Approximate values from a learned model for materials that may not exist:

We ran ML-HSE06 with spin–orbit coupling on the In0.125Al0.6875Ga0.1875Sb/Zn0.1875Cd0.8125S0.4375Te0.5625 heterojunction, pseudomorphic on GaSb(110) (remark: this method failed a lab check) and found that its valence band offset (In0.125Al0.6875Ga0.1875Sb relative to Zn0.1875Cd0.8125S0.4375Te0.5625) is 0.95 eV.
When the cubic Pd(100)/orthorhombic CdP2(100) interface is calculated with ML-r²SCAN+rVV10 with HSE06 band edges (remark: this method failed a lab check), the Schottky barrier height for electrons is 1.11 eV.
When the WSi2(110)–monolayer α-In2Se3 (octahedral In down) interface is calculated with ML-r²SCAN+rVV10, the energy per unit area to separate the interface into unrelaxed slabs is 1.44 J m⁻².
When Mo3Re2Ta3VW3 [F-43m] is calculated with ML-r²SCAN+rVV10, the shear modulus G is 129 GPa.